# Surrogate-model predictions for real and hypothetical materials (not calculations)

1L-MoTe₂ channel with an a-SiO₁.₇₁N₀.₁₉ dielectric / ML-r2SCAN with hybrid band edges (remark: a learned potential made the glass; this method failed a lab check) / electron barrier 2.32 eV
amorphous Sr0.7Al0.3O0.84N0.21 on GaN / ML-r2SCAN with hybrid band edges (remark: a learned potential made the glass; this method failed a lab check) / electron barrier 0.91 eV